Zr3Cu7Ni5 (space group P3), (0001) surface | ML-RPBE | energy of hydrogen adsorption with the revised Perdew–Burke–Ernzerhof (RPBE) functional -0.55 eV
CrRu2Mn (space group Cmcm), (0 0 1) surface plane | ML-r2SCAN | H adsorption energy (r2SCAN) -0.79 eV
Ca2Fe2Cl (space group P63/mmc), (0001) surface plane | ML-BEEF-vdW, on RPBE's structures | E_ads(H) from BEEF-vdW -0.41 eV
YV5GeC (space group P-6m2), (10-12) surface plane | ML-r2SCAN | O adsorption energy (r2SCAN) -3.39 eV
GaRh2Cu (space group Pmmn), (0 0 1) surface plane | an ML model of the study of adsorption in HSE06 (starting from r2SCAN's structures) | energy of adsorption of CO from the Heyd–Scuseria–Ernzerhof (HSE06) functional -1.94 eV
In24SBi22Te (space group Pmm2), (001) surface | ML-RPBE | energy of nitrogen adsorption with the revised Perdew–Burke–Ernzerhof (RPBE) functional 1.16 eV
Hf2V5Ni3 (space group P21/m), (1 0 -1) surface plane | an ML model of the study of adsorption in HSE06 (starting from r2SCAN's structures) | HSE06 adsorption energy of H -1.15 eV
Co3B2 (space group P4/mbm), (2 0 1) surface plane | an ML model of the study of adsorption in HSE06 (starting from r2SCAN's structures) | HSE06 adsorption energy of O -0.59 eV
HfCu4Ni15 (space group P4/mmm), (0 0 1) surface plane | ML-RPBE | ΔE_CH3* (RPBE) 0.61 eV
SrCuBi2 (space group P4/nmm), (1 0 1) surface plane | ML-RPBE | energy of hydrogen adsorption with the revised Perdew–Burke–Ernzerhof (RPBE) functional 0.07 eV
IrCrCo2 (space group Pmmn), (0 0 1) surface plane | an ML model of the study of adsorption in HSE06+D4 (starting from r2SCAN's structures) | HSE06+D4 adsorption energy of hydrogen -0.88 eV
TlAs (space group P-3m1), (0001) surface plane | ML-RPBE | ΔE_COOH* (RPBE) 0.47 eV
Al8Zn (space group I4/mmm), (3 0 1) surface plane | ML-RPBE | energy of sulfur adsorption with the revised Perdew–Burke–Ernzerhof (RPBE) functional -1.52 eV
Fe2Mo3 (space group I4/mmm), (0 0 1) surface plane | ML-RPBE | energy of nitrogen adsorption with the revised Perdew–Burke–Ernzerhof (RPBE) functional -1.39 eV
CaAs2O6 (space group P-31m), (0001) surface plane | an ML model of the study of adsorption in HSE06+D4 (starting from r2SCAN's structures) | HSE06+D4 adsorption energy of hydrogen 1.01 eV
Ni3InGa2 (space group P-6m2), (0001) surface plane | ML-RPBE | energy of sulfur adsorption with the revised Perdew–Burke–Ernzerhof (RPBE) functional -1.43 eV
YbLa2TiRu4 (space group R-3m), (11-23) surface | ML-RPBE | energy of nitrogen adsorption with the revised Perdew–Burke–Ernzerhof (RPBE) functional -1.33 eV
PdPt2Cu (space group Cmmm), (2 0 1) surface plane | ML-RPBE | energy of carbon adsorption with the revised Perdew–Burke–Ernzerhof (RPBE) functional 2.09 eV
ZrAu4Ag (space group F-43m), (1 1 1) surface plane | ML-RPBE | energy of sulfur adsorption with the revised Perdew–Burke–Ernzerhof (RPBE) functional -1.44 eV
Sr2CdIrO6 (space group Fm-3m), (1 1 1) surface plane | ML-BEEF-vdW, on RPBE's structures | E_ads(H) from BEEF-vdW -1.17 eV
YNiBC (space group P4/nmm), (1 1 1) surface plane | ML-r2SCAN | H adsorption energy (r2SCAN) -0.86 eV
Be2Al2Te5 (space group C2), (2 0 1) surface plane | ML-RPBE | energy of hydrogen adsorption with the revised Perdew–Burke–Ernzerhof (RPBE) functional 0.63 eV
Hf2Al4C5 (space group R-3m), (0001) surface plane | an ML model of the study of adsorption in HSE06+D4 (starting from r2SCAN's structures) | HSE06+D4 adsorption energy of oxygen 1.21 eV
InSb2Se4 (space group R-3m), (0001) surface plane | ML-RPBE | energy of hydrogen adsorption with the revised Perdew–Burke–Ernzerhof (RPBE) functional 0.67 eV